compound & space group & case & method & result \\
\hline
Mg$_{3}$B$_{6}$C$_{8}$ & No. 20 & - & ML-r²SCAN & universal anisotropy index A^U 2.50 \\
KScSe$_{4}$ & No. 125 & at T = 300 K & ML-r²SCAN+rVV10 & lattice thermal conductivity of a polycrystal with 100 nm grains 1.64 W/mK \\
Ce$_{6}$InBi & No. 123 & - & ML-r²SCAN & absorptive part of the interband relative permittivity at 0.75 eV 57 \\
garnet-type Ca$_{3}$In$_{2}$Si$_{3}$O$_{12}$ & - & - & ML-r²SCAN shifted to the HSE06 gap & Abbe number V$_{d}$ 59.5 \\
Sr$_{3}$SmLaS$_{6}$ & No. 10 & - & ML-r²SCAN+rVV10 & vibrational contribution to the free energy at 298 K -22 meV per atom \\
Na$_{2}$Te$_{4}$O$_{11}$ & No. 2 & - & ML-r²SCAN & band gap pressure coefficient 43 meV/GPa \\
YHfZr$_{10}$Co & No. 1 & - & ML-r²SCAN & hyperbolic bandwidth 0.000 eV \\
Cu5Sb6P4Ir5O40 & Cmmm & at 300 K & ML-r²SCAN & median relaxation time of heat-carrying phonons 13.5 ps \\